Machine-learning estimates, not calculations

| compound | system | theory | result |
|---|---|---|---|
| bulk 2H-tungsten disulfide | migration of the vanadium interstitial, doubly positive | ML-DFT (r2SCAN) | migration barrier 1.45 eV |
| 4H-SiC | H on Si moving with a neighbouring V_Si in charge state -2 | estimated HSE06 | diffusion barrier 4.7 eV |
| β-Ga2O3 | interstitial Re atoms with charge +3 | estimated r2SCAN | migration barrier 1.37 eV |
| Y3Al5O12 | interstitial C atom, q = +4, garnet | ML-predicted HSE06 | diffusion barrier 1.67 eV |